Within ML-r2SCAN with HSE06 band edges, ZrB12 on InP(100) (remark: this method failed a lab check) is found to have a φBn of 0.17 eV.